As1 H7 Na2 Sm2 in P-1, No. 2 | ML-HSE06 (remark: 4f levels left out) | estimated band gap: 1.5 eV